Machine-learning estimates, not calculations

P-4m2 Si3Ge(110) [diamond structure (100)] on Fd-3m MgIn2S4(100) | estimated r²SCAN+rVV10 | ideal work of separation 1.58 J/m^2
niobium-germanium(100) [Pm-3n] on top of Ti2GaN(0001) [P63/mmc] | estimated r²SCAN+rVV10 | ideal work of separation 4.43 J/m^2
R-3m PdCoO2(0001) on Pm-3n Nb3Pt(110) | estimated r²SCAN+rVV10 | ideal work of separation 5.46 J/m^2
MgAg(111) [Pm-3m] on top of palladium diantimonide (111) [Pa-3] | estimated r²SCAN+rVV10 | ideal work of separation 2.73 J/m^2
Pm-3m YMg(111) on Pm-3m YZn(100) | estimated r²SCAN+rVV10 | ideal work of separation 2.4 J/m^2
niobium monoboride (111) [Cmcm] on top of Nb5Te4(110) [I4/m] | estimated r²SCAN+rVV10 | ideal work of separation 2.1 J/m^2
SrAg5(0001) [P6/mmm] on top of pentatantalum trisilicide (110) [I4/mcm] | estimated r²SCAN+rVV10 | ideal work of separation 2.57 J/m^2
zirconium dihydride (101) [I4/mmm] on top of ScAlCO(01-12) [R-3m] | estimated r²SCAN+rVV10 (remark: this method failed a lab check: work of separation) | ideal work of separation 1.21 J/m^2
NbPd3(001) [I4/mmm] on top of titanium monoxide (201) [C2/m] | estimated r²SCAN+rVV10 | ideal work of separation 3.19 J/m^2
LaRh2(111) [Fd-3m] on top of TmTl(111) [Pm-3m] | estimated r²SCAN+rVV10 | ideal work of separation 2.95 J/m^2
titanium nitride (100) [Fm-3m] on top of thorium mononitride (100) [Fm-3m] | estimated r²SCAN+rVV10 | ideal work of separation 1.44 J/m^2
platinum(001)/Ta-terminated ditantalum nitride (10−11) interface | estimated r²SCAN+rVV10 (remark: this method has passed no lab check, and failed one on pairs that react) | ideal work of separation 6.14 J/m^2
cobalt(111) [Fm-3m] on top of Zr5Te4(100) [I4/m] | estimated r²SCAN+rVV10 | ideal work of separation 1.9 J/m^2
R32 Ni3Se2(10-11) on Im-3m Na(111) | estimated r²SCAN+rVV10 | ideal work of separation 1.13 J/m^2
palladium(111)/Y-terminated yttrium diboride (0001) interface | estimated r²SCAN+rVV10 (remark: this method has passed no lab check, and failed one on pairs that react) | ideal work of separation 4.4 J/m^2
tungsten disulfide (0001) [P63/mmc] on top of bismuth oxyiodide (001) [P4/nmm] | estimated r²SCAN+rVV10 | ideal work of separation 0.26 J/m^2
Ba(110) on IrO2(101) (rutile structure) | estimated r²SCAN+rVV10 (remark: this method has passed no lab check, and failed one on pairs that react) | ideal work of separation 3.14 J/m^2
titanium aluminum carbide 312 (0001) [P63/mmc] on top of Pt3Te4(0001) [R-3m] | estimated r²SCAN+rVV10 | ideal work of separation 2.66 J/m^2
niobium(110) [Im-3m] on top of Nb6C5(021) [C2/m] | estimated r²SCAN+rVV10 | ideal work of separation 4.14 J/m^2
ScPd3(110) [Pm-3m] on top of Ta2Se(001) [P4/nmm] | estimated r²SCAN+rVV10 | ideal work of separation 1.46 J/m^2
Pm-3n V3Sn(100) on Fm-3m RbI(110) | estimated r²SCAN+rVV10 (remark: this method failed a lab check: work of separation) | ideal work of separation 0.55 J/m^2
cadmium(0001) [P63/mmc] on top of sodium selenide (110) [Fm-3m] | estimated r²SCAN+rVV10 (remark: this method failed a lab check: work of separation) | ideal work of separation 0.49 J/m^2
Nb21S8(100) [I4/m] on top of Mo3Ge(100) [Pm-3n] | estimated r²SCAN+rVV10 | ideal work of separation 3.88 J/m^2
VRh3(100) [Pm-3m] on top of BiCuS2(001) [Pnma] | estimated r²SCAN+rVV10 (remark: this method failed a lab check: work of separation) | ideal work of separation 2.6 J/m^2